Estimated by a model fitted to DFT

theta-Al2O3 (C2/m, #12), complex of a C-for-O substitution and a P-for-Al substitution by estimated HSE06 hybrid DFT -> association energy (Fermi energy at the conduction band edge, isolated defects minus complex) 0.3 eV
polar orthorhombic HfO2, diffusion of interstitial Mn, +2 charge state by estimated r2SCAN meta-GGA -> migration barrier 2.72 eV